Surrogate-model predictions

1. Pnma MoO3(100) on I-42d CaGeN2(110): estimated r2SCAN+rVV10 work of separation per unit area 0.81 J/m²
2. I4/mmm TiAl3(001) on R-3m RbSmSe2(10-14): estimated r2SCAN+rVV10 (remark: this method failed a lab check: work of separation) work of separation per unit area 1.11 J/m²
3. VIr3 (100) covered by Bi (0001): estimated r2SCAN+rVV10 work of separation per unit area 1.99 J/m²
4. I4/mmm TiAl3(001) on I41/amd WB(112): estimated r2SCAN+rVV10 work of separation per unit area 4.2 J/m²
5. I4/mcm Fe2B(101) on Cmcm Pd3S(111): estimated r2SCAN+rVV10 work of separation per unit area 3.04 J/m²
6. TaC (100) covered by TbMg (111): estimated r2SCAN+rVV10 work of separation per unit area 2.06 J/m²
7. Nb4N5 (100) covered by TaB (010): estimated r2SCAN+rVV10 work of separation per unit area 3.5 J/m²
8. BiOI (001) covered by WB (112): estimated r2SCAN+rVV10 (remark: this method failed a lab check: work of separation) work of separation per unit area 0.54 J/m²
9. FeSn (0001) covered by Y2C (0001): estimated r2SCAN+rVV10 work of separation per unit area 2.86 J/m²
10. Li3Sb (100) covered by HfC (100): estimated r2SCAN+rVV10 (remark: this method failed a lab check: work of separation) work of separation per unit area 1.13 J/m²
11. Ba3MgNb2O9 (11-20) covered by ScPt (110): estimated r2SCAN+rVV10 (remark: this method failed a lab check: work of separation) work of separation per unit area 1.76 J/m²
12. TiAl (101) in contact with ThO2 (111): estimated r2SCAN+rVV10 (remark: this method failed a lab check: a work of adhesion's change between two substrates) interface separation energy 1.25 J/m²
13. Fe2O3 (0001) covered by Ni3N (10-11): estimated r2SCAN+rVV10 (remark: this method failed a lab check: work of separation) work of separation per unit area 2.53 J/m²
14. CaNb2O4 (100) covered by LaSe (100): estimated r2SCAN+rVV10 (remark: this method failed a lab check: work of separation) work of separation per unit area 0.94 J/m²
15. NaMgF3 (001) covered by HfSe3 (001): estimated r2SCAN+rVV10 work of separation per unit area 0.24 J/m²
16. SrS (100) covered by LaMg (100): estimated r2SCAN+rVV10 (remark: this method failed a lab check: work of separation) work of separation per unit area 0.68 J/m²
17. CuAl2 (101) covered by Sc5Si3 (0001): estimated r2SCAN+rVV10 work of separation per unit area 2.89 J/m²
18. Ru (10-10) covered by Pd (100): estimated r2SCAN+rVV10 work of separation per unit area 4.78 J/m²
19. IrO2 (100) covered by CaTi2O4 (021): estimated r2SCAN+rVV10 work of separation per unit area 4.71 J/m²
20. Al (001) in contact with YVO4 (110): estimated r2SCAN+rVV10 (remark: this method failed a lab check: a work of adhesion's change between two substrates) interface separation energy 0.91 J/m²
21. SnF3 (110) covered by Cu2CdGeTe4 (110): estimated r2SCAN+rVV10 work of separation per unit area 0.3 J/m²
22. PtSi (100) covered by ZrSi2 (010): estimated r2SCAN+rVV10 work of separation per unit area 3.68 J/m²
23. Al (100) covered by Tb (0001): estimated r2SCAN+rVV10 work of separation per unit area 2.72 J/m²
24. Ti (0001) in contact with NaTaO3 (001): estimated r2SCAN+rVV10 (remark: this method failed a lab check: a work of adhesion's change between two substrates) interface separation energy 2.64 J/m²